Values estimated by a neural network for known or invented materials (not calculations).

crystal & theory & remark & interfacial work of separation [J m-2] \\
\hline
Zr(0001) on ZrO2(−111) (baddeleyite structure) & ML-r2SCAN+rVV10 & this method failed a lab check & 2.34 \\